Estimated by a model fitted to DFT

Hf0.5Zr0.5O2 in hafnia's polar orthorhombic form, with Hf and Zr in alternate (001) planes, Bi interstitial with charge -1 by estimated r2SCAN -> migration energy 1.03 eV
Si (Fd-3m), Cr_Si bound to a nearest-neighbour Si vacancy [+1], diamond-cubic by ML-HSE06 -> migration energy 1.66 eV
SnO2 (P42/mnm), Fe migration by the interstitial mechanism, rutile, charge +3 by surrogate r2SCAN -> migration enthalpy 0.6 eV
zinc-blende ZnTe, Ge on interstitial sites carrying total charge +4 by ML-estimated HSE06 -> migration enthalpy 1.42 eV
3C-SiC, 0 state of Hf_Si bound to a nearest-neighbour Si vacancy by ML-predicted HSE06 -> long-range migration barrier 5.06 eV
BN (F-43m), Nb migration by the interstitial mechanism, zinc-blende, charge 0 by estimated HSE06 -> migration barrier 1.83 eV
zinc-blende AlAs, Pd atom at an interstitial site, q = 0 by ML-estimated r2SCAN -> long-range migration barrier 0.47 eV
GaAs (F-43m), Ta migration by the vacancy mechanism, zinc-blende, on Ga's site, paired with a vacancy of Ga, charge -1 by ML-predicted r2SCAN -> kinetic barrier to long-range diffusion 1.98 eV
rutile TiO2, 0 state of interstitially diffusing Sn by surrogate HSE06 -> hopping barrier for long-range diffusion 1.23 eV
BAs, Si_i [+1], zinc-blende by surrogate r2SCAN -> migration barrier 1.6 eV
LaAlO3, interstitially diffusing Pd, q = 0, rhombohedral by estimated r2SCAN -> migration barrier 1.16 eV
TiC (Fm-3m), Ge_Ti + V_Ti complex, rock-salt by surrogate r2SCAN -> kinetic barrier to long-range diffusion 4.73 eV
HfO2 (Pca21), mobile interstitial Ti with charge 0, polar orthorhombic by surrogate r2SCAN -> kinetic barrier to long-range diffusion 2.22 eV
Si2N2O (Cmc21), interstitial As atom carrying total charge 0, orthorhombic by estimated HSE06 -> migration energy 0.76 eV
hafnon, HfSiO4, mobile interstitial As [+5] by ML-r2SCAN -> migration barrier 1.47 eV
Ga2O3, substitutional As on the Ga sublattice diffusing with a Ga vacancy carrying total charge -1, β-phase by ML-predicted r2SCAN -> energy barrier for diffusion (excluding formation) 3.22 eV
ZrO2 (P42/nmc), W migration by the interstitial mechanism, tetragonal, charge +1 by ML-r2SCAN -> hopping barrier for long-range diffusion 2.09 eV
Rh (Fm-3m), vacancy-assisted Pt on Rh sites (with V_Rh), fcc by surrogate r2SCAN -> rate-limiting migration barrier 1.86 eV
CdTe (F-43m), interstitial N diffusion, zinc-blende, charge -3 by ML-estimated r2SCAN -> hopping barrier for long-range diffusion 1.36 eV
AlN, Ti interstitial, q = +1, wurtzite by ML-r2SCAN -> migration energy 2.15 eV
tetragonal SnO, interstitial vanadium diffusion, q = +2 by ML-predicted r²SCAN -> migration barrier 0.95 eV
wurtzite BeO, Ti_Be–V_Be pair carrying total charge 0 by ML-estimated HSE06 -> long-range migration barrier 2.26 eV